compound  space group  method  result
monoclinic AuVBi₄  P2/m  ML-r²SCAN+rVV10  cohesion energy calculated with SO coupling 2.76 eV atom⁻¹
KAuC2  P4/mmm  ML-r²SCAN  predicted minimum direct band gap with spin-orbit coupling 1.94 eV
tetragonal Sc₈Cr₄GaPt₃N₄  P4/mmm  ML-r²SCAN  transverse sound velocity 3.61 km/s
CaLaNi6Pt2Sn2  P6/mmm  ML-r²SCAN  lateral contraction ratio ν 0.318
triclinic Hg₁₂H₂₈N₁₂O₂  P1̄  ML-HSE  predicted band gap including spin-orbit coupling 2.29 eV
cubic Ar (111) on top of rhombohedral BiFeO₃ (112̄0), lattice match 2  -  ML-r²SCAN+rVV10  interface dipole barrier -0.16 eV
GdMnMo4  Pmma  ML-r²SCAN  magnitude of the spin polarisation of the Fermi-level density of states 1.2 %
hexagonal La₂Y₂Mg₉Zn₇In₄  P6₃/mmc  ML-r²SCAN  stiffness coefficient c33 105 GPa